Predictions of a model fitted to DFT for real and hypothetical materials (not first-principles results).

1. CaW₂O₆ (calcium tungsten oxide) (#12): ML-HSE06 clamped-ion dielectric permittivity ε(∞) 4.53
2. BaAlGaSe₄ (barium aluminum gallium selenide) (#62): ML-r²SCAN clamped-ion dielectric permittivity ε(∞) 5.24
3. AlGeAsSe (#156): ML-HSE06 clamped-ion dielectric permittivity ε(∞) 7.99
4. MgBeSi₂N₄ (#7): ML-r²SCAN and r²SCAN+rVV10 clamped-ion dielectric permittivity ε(∞) 4.11
5. NaLiCaF4 (Pnma): ML-r²SCAN clamped-ion dielectric permittivity ε(∞) 1.97
6. Fe₂CTe (#122): ML-HSE06 clamped-ion dielectric permittivity ε(∞) 13.9
7. Lu₂IrRuO₈ (lutetium iridium ruthenium oxide) (#44): ML-HSE06 clamped-ion dielectric permittivity ε(∞) 7.72
8. SrPb(ScO₃)₂ (#8): ML-r²SCANh clamped-ion dielectric permittivity ε(∞) 4.21
9. GeMoSeS₃ (#156): ML-HSE06 clamped-ion dielectric permittivity ε(∞) 10.0
10. Ra₃OsO₇ (radium osmium oxide) (#127): ML-r²SCAN ε_elec from r2SCAN 6.43
11. LiGeIS (P-1): ML-r²SCAN ε_elec from r2SCAN 6.35
12. GaBiO₄ (gallium bismuth oxide) (#14): ML-r²SCAN clamped-ion dielectric permittivity ε(∞) 6.41
13. MgBe₂Te₃ (magnesium beryllium telluride) (#9): ML-HSE06 clamped-ion dielectric permittivity ε(∞) 6.22
14. La2EuGd2BiO9 (Pm): ML-HSE06 clamped-ion dielectric permittivity ε(∞) 4.37
15. YScAg2Mo6O16 (P3m1): ML-r²SCAN+U and HSE06 clamped-ion dielectric permittivity ε(∞) 6.18
16. Ca23ZnSb8(BS3)8 (P3): ML-r²SCAN ε_elec from r2SCAN 6.15
17. SrMg₃Cd₅Ge₆P₁₄ (#2): ML-HSE06 clamped-ion dielectric permittivity ε(∞) 9.3
18. SrZn₂O(TeO₃)₂ (#5): ML-r²SCAN clamped-ion dielectric permittivity ε(∞) 3.56
19. Ca₂CrVO₇ (calcium chromium vanadium oxide) (#8): ML-HSE06 clamped-ion dielectric permittivity ε(∞) 3.47
20. Ca₆Cu₆BiSbP₄ (#174): ML-HSEsol clamped-ion dielectric permittivity ε(∞) 12.1
21. Li2Ca2MgGe2Te6 (R3m): ML-r²SCAN ε_elec from r2SCAN 10.8
22. AsP₃H₄F₁₆ (#12): ML-HSE06 clamped-ion dielectric permittivity ε(∞) 1.96
23. K₆Fe₃Ni₃I₃Br₁₇ (#1): ML-r²SCAN+U and HSE06 clamped-ion dielectric permittivity ε(∞) 3.52
24. RbZn₂(BO₃)Cl₂ (#12): ML-HSE06 clamped-ion dielectric permittivity ε(∞) 2.40
25. Ag₃TaTe₂S₂ (#35): ML-HSE06 clamped-ion dielectric permittivity ε(∞) 5.33
26. rubidium magnesium phosphate (#64): ML-r²SCAN and HSE06 clamped-ion dielectric permittivity ε(∞) 2.30
27. NaCe₂BiO₆ (sodium cerium bismuth oxide) (#4): ML-r²SCAN ε_elec from r2SCAN 5.38
28. RaIn₄Te₇ (radium indium telluride) (#7): ML-r²SCAN ε_elec from r2SCAN 7.62
29. Cs₂Cu₂Ge₃Te₈C₃ (#2): ML-r²SCAN and r²SCAN+rVV10 clamped-ion dielectric permittivity ε(∞) 7.80
30. potassium trifluorostannate(II) (#160): ML-r²SCAN ε_elec from r2SCAN 2.54
31. KTl₂VSe₄ (potassium thallium vanadium selenide) (#121): ML-r²SCAN ε_elec from r2SCAN 7.22
32. Y2BiGaS6 (P21/m): ML-r²SCAN clamped-ion dielectric permittivity ε(∞) 6.56